formula, symmetry, system, method, remark, result
Ti2Fe2AgSb2, R3m, -, ML-r²SCAN, -, incompressibility 104 GPa
La2O2(CN2), P-1, "(110) facet, from the bulk band edges", ML-HSE06, -, E_vac − E_VBM 6.0 eV
a-Nb0.66La0.34O2.16, -, -, ML-r²SCAN, a learned potential made the glass, εs 23
Sb(0001)/1L ZrSe2, -, -, ML-r²SCAN+rVV10, -, work of separation without relaxation 0.3 J m-2
TaN(100)/1L antimonene, -, -, ML-r²SCAN+rVV10, -, work of separation without relaxation 2.3 J m-2
K3TiCl6, P2_1/c, -, ML-r²SCAN+U+rVV10, without LO-TO splitting, top zone-centre optical mode 312 cm⁻¹
a-B0.39Al0.36Si0.15Zn0.1O1.53, -, -, ML-r²SCAN with HSE06's shift, a learned potential made the glass; this method failed a lab check, estimated Eg (Tauc) 5.8 eV
BaInSnAu, Immm, -, ML-r²SCAN, -, ΔHf -0.6 eV/atom
Ge3N4, P31c, Ni_{Ge}, ML-HSE06, further charges may be stable, (0/-) thermodynamic transition level above the valence band edge 0.9 eV
ZnSe(110)–ZrZn2 interface, -, -, ML-r²SCAN, -, interfacial energy σ 0.4 J m-2
amorphous Cu79Ta15Sc6 oxide, -, -, ML-r²SCAN+rVV10, a learned potential made the glass, energy of formation -1.8 eV/atom
CsCuHgS2, P2/c, -, ML-r²SCAN+rVV10, -, CBM effective mass 0.5 mₑ
Sc2Si4Sn7O25, P3221, -, "ML-r²SCAN, quasi-harmonic to first order", -, r2SCAN-calculated average linear thermal expansivity at T = 300 K 3 ×10⁻⁶ K⁻¹
"In0.1875Ga0.8125As0.6875Sb0.3125/In0.5Al0.125Ga0.375As heterojunction, (001) orientation, at the in-plane lattice constant of InP", -, -, ML-HSE06+SOC, this method failed a lab check, ΔEv (first layer relative to the second layer) 0.4 eV
"amorphous lanthanum zirconium aluminum oxynitride (Zr/(La+Zr+Al) = 0.23, Al/(La+Zr+Al) = 0.14, N/(N+O) = 0.32)", -, -, ML-r²SCAN+rVV10, a learned potential made the glass, mass density (ρ) 5.7 g/cc
H solute in Rh at 650 K, -, -, ML-r²SCAN, -, GB segregation free energy -0.4 eV
amorphous 69.3SiO₂–22.2Al₂O₃–8.5Y₂O₃ (mol%), -, -, ML-r²SCAN, a learned potential made the glass, ΔEf -3.1 eV/atom
NbRu on amorphous Al2O3, -, -, ML-r²SCAN, a learned potential made the glass, ideal work of separation with unrelaxed surfaces 2.4 J m-2
LaCr2As3S6O3, P4/nmm, -, ML-HSE06, -, estimated band gap 1.1 eV
Pd9Ag2Au, P4/mmm, "vacancy-mediated silver self-diffusion, path: the easiest", ML-r²SCAN on a learned potential's paths, -, migration energy 1.2 eV
ScGa3(211) slab, Pm-3m, -, ML-r²SCAN, -, surface formation energy 1.0 J m-2
amorphous Ta76Ca24 oxynitride with 47% N, -, -, ML-r²SCAN, a learned potential made the glass, εs 22
Na5Li(O2)(SO4)2, I4mm, "V_{Na}, at the chemical potential limit most favorable to the defect", ML-r²SCAN with HSE06 band edges, further charges may be stable, formation energy for EF in the middle of the band gap -0.1 eV
Sn(100)/1L Bi2Te3, -, -, ML-r²SCAN+rVV10, -, work of separation without relaxation 0.4 J m-2
VO2F·H2O, P2_1, -, ML-r²SCAN+rVV10, -, effective mass of a hole (m*h) 5 mₑ
Pb solute in Ir at 800 K, -, -, ML-r²SCAN, -, GB segregation free energy -1.3 eV
Ba2AgTcO6, P21/c, -, ML-DD-r²SCANH with spin-orbit coupling, -, estimated band gap 1.5 eV
Hf2O(SO4), P-1, -, ML-HSE06, -, estimated band gap 3.6 eV
Fr2PCl7, Fm-3m, -, ML-HSE06, -, estimated band gap 2.0 eV
Mg2SnGeN4, Pmn2_1, -, ML-G0W0 with spin-orbit coupling, -, estimated band gap 3.0 eV
Pu2Pd2In, P4/mbm, -, ML-r²SCAN, -, G-modulus 31 GPa
bismuth in hexagonal close-packed cobalt at 900 K, -, -, ML-r²SCAN, -, GB segregation free energy -0.9 eV